Neural-network predictions for materials that may not exist.

Ta3Ti3Sb2O16 (P1) | ML-r2SCAN+U | bulk modulus: 117 GPa
Ba3Ho2WO9 (P63/mmc) | ML-r2SCAN | bulk modulus: 124 GPa
Ni2Zn (I4/mmm) | ML-PBEsol | bulk modulus: 193 GPa
MgPtIn (P-62m) | ML-r2SCAN | bulk modulus: 102 GPa
CsMoH6 (R-3m) | ML-r2SCAN+U+rVV10 | bulk modulus: 19.0 GPa
Ni(F2H5)2(SO4)2 (P-1) | ML-r2SCAN+U+rVV10 | bulk modulus: 21.8 GPa
RaCd2As2 (P-3m1) | ML-r2SCAN | bulk modulus: 48.5 GPa
Cr10FePb3O21 (P-1) | ML-r2SCAN+U | bulk modulus: 115 GPa
Y8InCu8Pb3 (P321) | ML-r2SCAN | bulk modulus: 74 GPa
Sr4Ga(CN2)N3 (P21/c) | ML-r2SCAN | bulk modulus: 69 GPa
Ba6Pd2Cu (C2/m) | ML-r2SCAN+rVV10 | bulk modulus: 12.5 GPa
KPd4Ag2 (P4/mmm) | ML-r2SCAN | bulk modulus: 80 GPa